Surrogate-model predictions

We ran ML-r²SCAN+rVV10 on a Ti<sub>3</sub>AlN(110) (Pm-3m)/MnPd(001) (P4/mmm) stack and found that its W<sub>sep</sub> is 4 J/m2. When an YPt<sub>3</sub>(110) (Pm-3m)/beryllium telluride (100) (F-43m) stack is calculated with ML-r²SCAN+rVV10 (remark: this method failed a lab check: work of separation), the W<sub>sep</sub> is 2.56 J/m2. We ran ML-r²SCAN+rVV10 on Pm-3m LaPd3(110) on Fm-3m TbTe(100) and found that its W<sub>sep</sub> is 1.91 J/m2. When a hafnium monosilicide (110) (Pnma)/HoTl(100) (Pm-3m) stack is calculated with ML-r²SCAN+rVV10, the W<sub>sep</sub> is 2.8 J/m2. When an YGa<sub>2</sub>(0001) (P6/mmm)/ThGe(100) (Fm-3m) stack is calculated with ML-r²SCAN+rVV10, the W<sub>sep</sub> is 1.95 J/m2. When a calcium hydride bromide (001) (P4/nmm)/magnesium germanium arsenide (001) (I-42d) stack is calculated with ML-r²SCAN+rVV10, the W<sub>sep</sub> is 0.2 J/m2. When a ruthenium ditelluride (111) (Pa-3)/beryllium oxide (10-10) (P6<sub>3</sub>mc) stack is calculated with ML-r²SCAN+rVV10, the W<sub>sep</sub> is 0.37 J/m2. When a LaZn<sub>5</sub>(11-21) (P6/mmm)/beryllium sulfide (110) (F-43m) stack is calculated with ML-r²SCAN+rVV10 (remark: this method failed a lab check: work of separation), the W<sub>sep</sub> is 0.71 J/m2. When Pm-3m LaPd3(110) on Pm-3m PdCu3(110) is calculated with ML-r²SCAN+rVV10, the W<sub>sep</sub> is 3.11 J/m2. When a cadmium(10-11) (P6<sub>3</sub>/mmc)/YbHg(100) (Pm-3m) stack is calculated with ML-r²SCAN+rVV10, the W<sub>sep</sub> is 1.92 J/m2. We ran ML-r²SCAN+rVV10 on a TiAlN<sub>2</sub>(110) (P4/mmm) [rock salt (100)]/YCu<sub>5</sub>(0001) (P6/mmm) stack and found that its W<sub>sep</sub> is 1.8 J/m2. When aluminum(001) bonded to barium oxide (110) is calculated with ML-r²SCAN+rVV10 (remark: this method failed a lab check: a work of adhesion's change between two substrates), the W<sub>sep</sub> is 1.45 J/m2. We ran ML-r²SCAN+rVV10 on a lanthanum(0001) (P6<sub>3</sub>/mmc)/MgSe<sub>2</sub>(100) (Pa-3) stack (remark: this method failed a lab check: work of separation) and found that its W<sub>sep</sub> is 3.64 J/m2. When an yttrium diboride (10-11) (P6/mmm)/zinc telluride (110) (F-43m) stack is calculated with ML-r²SCAN+rVV10 (remark: this method failed a lab check: work of separation), the W<sub>sep</sub> is 1.29 J/m2. When a ThIr<sub>5</sub>(0001) (P6/mmm)/chromium tetraboride (001) (Pnnm) stack is calculated with ML-r²SCAN+rVV10, the W<sub>sep</sub> is 5.47 J/m2. We ran ML-r²SCAN+rVV10 on a copper monotelluride (001) (Pmmn)/hafnium nitride (100) (Fm-3m) stack and found that its W<sub>sep</sub> is 1.47 J/m2.